Predictions of a model fitted to DFT for materials that may not exist (not first-principles results).

Formula & Symmetry & Case & Method & Remark & Result \\
\hline
monoclinic Fe$_2$Te$_3$O$_8$ (001) surface & C2/c, monoclinic & - & ML-r2SCAN+U & - & surface formation energy 0.36 J m-2 \\
rhombohedral Ti$_3$Mo$_{10}$C$_{13}$ (titanium molybdenum carbide) & R$\bar{3}$m, rhombohedral & (01$\bar{1}$2) surface & ML-DFT-r2SCAN & - & E$_{vac}$ − E$_F$ 4.38 eV \\
junction between In$_{0.3125}$Ga$_{0.6875}$As$_{0.3125}$Sb$_{0.6875}$ and ZnSe on a (001) GaSb substrate & - & - & ML-HSE06 + SOC & this method failed a lab check & E$_v$(In$_{0.3125}$Ga$_{0.6875}$As$_{0.3125}$Sb$_{0.6875}$) - E$_v$(ZnSe) 1.05 eV \\
ScNi/diamond(110) metal-semiconductor junction & - & - & ML-r2SCAN with HSE06 band edges & this method failed a lab check & n-type Schottky barrier height 4.30 eV \\